## Mg$_{0.7}$Zr$_{0.3}$O$_{1.3}$/4H-SiC
ML-r²SCAN with hybrid band edges results
remark: a learned potential made the glass; this method failed a lab check
electron barrier: 0.36 eV

## La$_{0.9}$Tm$_{0.1}$O$_{1.5}$/3C-SiC
ML-r²SCAN with hybrid band edges results
remark: a learned potential made the glass; this method failed a lab check; 4f levels left out
electron barrier: 2.87 eV

## amorphous Be0.9Hf0.1O1.1 on monolayer WSe2
ML-r²SCAN with hybrid band edges results
remark: a learned potential made the glass; this method failed a lab check
electron barrier: 2.83 eV

## Hf$_{0.6}$Ta$_{0.4}$O$_{2.2}$/InGaAs$_{2}$
ML-r²SCAN with hybrid band edges results
remark: a learned potential made the glass; this method failed a lab check
electron barrier: 2.47 eV